Machine-learning estimates, not calculations

According to ML-estimated r2SCAN+rVV10, Pmmn Ag3Sn(001) on I4/mmm RbAgO(110) (remark: this method failed a lab check: work of separation) has a separation work of 0.5 J/m^2. According to ML-estimated r2SCAN+rVV10, TaRu(110)/TaGe2(0001) has a separation work of 4.1 J/m^2. According to ML-estimated r2SCAN+rVV10, Fm-3m Rh(111) on Im-3m W(111) has a separation work of 5.5 J/m^2. At the ML-estimated r2SCAN+rVV10 level, HfN(100)/AgGaS2(110) (remark: this method failed a lab check: work of separation) shows a separation work of 1.7 J/m^2. At the ML-estimated r2SCAN+rVV10 level, C2/m Pt3Si(10-1) on Fm-3m HgF2(110) (remark: this method failed a lab check: work of separation) shows a separation work of 1.8 J/m^2. At the ML-estimated r2SCAN+rVV10 level, Pm-3n Cr3Si(110) on F-43m SiC(110) (remark: this method failed a lab check: work of separation) shows a separation work of 4.6 J/m^2. According to ML-estimated r2SCAN+rVV10, TaBO4(110)/CsPbCl3(100) has a separation work of 0.4 J/m^2. At the ML-estimated r2SCAN+rVV10 level, monoclinic MoO2(010)/Ca3BiN(110) (remark: this method failed a lab check: work of separation) shows a separation work of 1.2 J/m^2. According to ML-estimated r2SCAN+rVV10, P42/mnm CrO2(110) on P-4m2 InGaAs2(100) [zincblende (110)] (remark: this method failed a lab check: work of separation) has a separation work of 0.8 J/m^2. At the ML-estimated r2SCAN+rVV10 level, Sr2GeSe4(100)/GaSb(110) shows a separation work of 0.6 J/m^2. At the ML-estimated r2SCAN+rVV10 level, Sb(0001) on TaN(10−10) (tungsten carbide structure) (remark: this method has passed no lab check, and failed one on pairs that react) shows an ideal work of separation (W_sep) of 0.5 J/m^2. At the ML-estimated r2SCAN+rVV10 level, NbTe4(100)/AgCd2GaS4(100) (remark: this method failed a lab check: work of separation) shows a separation work of 0.5 J/m^2. According to ML-estimated r2SCAN+rVV10, P4/nmm Ta2Se(001) on P-3m1 SrZn2P2(0001) (remark: this method failed a lab check: work of separation) has a separation work of 0.6 J/m^2. According to ML-estimated r2SCAN+rVV10, VB2(10-11)/La2O2S(01-11) (remark: this method failed a lab check: work of separation) has a separation work of 1.1 J/m^2. According to ML-estimated r2SCAN+rVV10, Ir4Si5(001)/CuAlS2(103) (remark: this method failed a lab check: work of separation) has a separation work of 1.4 J/m^2. At the ML-estimated r2SCAN+rVV10 level, CuAl2(110)/HfH2(112) shows a separation work of 2.3 J/m^2. At the ML-estimated r2SCAN+rVV10 level, Sr3SnO(110)/TiN(100) shows a separation work of 0.6 J/m^2. According to ML-estimated r2SCAN+rVV10, monoclinic MoO2(100)/YbSi2(10-11) has a separation work of 1.5 J/m^2. According to ML-estimated r2SCAN+rVV10, PtGe2(101)/Rb2HgO2(001) (remark: this method failed a lab check: work of separation) has a separation work of 0.4 J/m^2. At the ML-estimated r2SCAN+rVV10 level, MgMoN2(0001)/MoSe2(0001) shows a separation work of 1.1 J/m^2. According to ML-estimated r2SCAN+rVV10, Fd-3m ScNi2(110) on Immm Nb3B4(001) has a separation work of 5 J/m^2. At the ML-estimated r2SCAN+rVV10 level, R-3 NaBiO3(0001) on Fd-3m Si(110) shows a separation work of 2.9 J/m^2. At the ML-estimated r2SCAN+rVV10 level, triclinic HfZrO4(001) [baddeleyite (001)]/AgYTe2(001) shows a separation work of 1 J/m^2. According to ML-estimated r2SCAN+rVV10, Mo5Ge3(101)/Tb(10-10) has a separation work of 3.5 J/m^2. At the ML-estimated r2SCAN+rVV10 level, P63/mmc Ta2GaC(0001) on P63mc MgTe(11-20) (remark: this method failed a lab check: work of separation) shows a separation work of 1.7 J/m^2. According to ML-estimated r2SCAN+rVV10, Ti3Al(10-10)/Bi2GeTe4(0001) (remark: this method failed a lab check: work of separation) has a separation work of 2.2 J/m^2. According to ML-estimated r2SCAN+rVV10, Ag(111)/CoSn2(100) has a separation work of 1.6 J/m^2. At the ML-estimated r2SCAN+rVV10 level, Cu(110)/PrMg(100) shows a separation work of 2.4 J/m^2. At the ML-estimated r2SCAN+rVV10 level, SrPd2(100)/Cu3Sn(001) shows a separation work of 2.2 J/m^2. At the ML-estimated r2SCAN+rVV10 level, Mo5Si3(110)/YbHg(111) shows a separation work of 2.4 J/m^2. According to ML-estimated r2SCAN+rVV10, NbGa3(001)/FeRh(100) has a separation work of 3.6 J/m^2. According to ML-estimated r2SCAN+rVV10, ThGe(100)/Ir(100) has a separation work of 4.4 J/m^2.